| crystal | space group | theory | static permittivity |
|---|---|---|---|
| LuCl3 (lutetium chloride) | P-31m, trigonal | ML-r2SCAN and r2SCAN+rVV10 | 5.5 |
| C2H9CoNO7P2 | P-1, triclinic | ML-r2SCAN+U and HSE06 | 5.3 |
| LiNbFeGe (lithium niobium iron germanide) | F-43m, cubic | ML-r²SCAN | 46 |
| MnB12H12 | P6322, hexagonal | ML-r2SCAN and r2SCAN+rVV10 | 4.3 |
| MgWO4 (magnesium tungsten oxide) | P-1, triclinic | ML-PBEsol+U | 7 |
| ThZrTa2N6 (thorium zirconium tantalum nitride) | Pmn21, orthorhombic | ML-r²SCAN | 106 |
| TiN2O6 | P-31c | ML-r²SCAN | 16 |
| C4H14N2O10Mo2V2 | P4/nmm | ML-r2SCAN+U and r2SCAN+U+rVV10 | 5.7 |
| MgCo(CO3)2 | R-3, rhombohedral | ML-r2SCAN+U, with HSE06's ε∞ | 7 |
| Li2Se (lithium selenide) | Fm-3m, cubic | ML-r²SCAN | 7 |
| Ba3Gd5ScO12 (barium gadolinium scandium oxide) | I-42m, tetragonal | ML-PBE0 | 23 |
| orthorhombic Fe2W3O12 | - | ML-r2SCAN+U and HSE06 | 9 |